Machine-learning estimates, not calculations

{"formula": "P63/mmc Tl(10-10) on I41/a SrZnF4(001)", "xc": "ML-predicted r2SCAN+rVV10", "remark": "this method failed a lab check: work of separation", "ideal work of separation (W_sep) [J m⁻²]": 0.33}
{"formula": "CuAu(101) (P4/mmm) with a VB₂(101̄1) (P6/mmm) overlayer", "xc": "ML-predicted r2SCAN+rVV10", "ideal work of separation (W_sep) [J m⁻²]": 2.48}